# A fitted model's guesses for known or invented materials (not simulated directly)

Task: estimate the ML-HSE result for a F-on-S substitution in IrBi7As8S24 [P1] (remark: further charges may be stable).
Answer: transition level above valence band (+1/0) 1.38 eV

Q: What does ML-DD-RSH-CAM give for V on Ag's site in LiAgAl2Te4 [P-1] (remark: further charges may be stable)?
A: The transition level above valence band (+1/0) is 1.85 eV.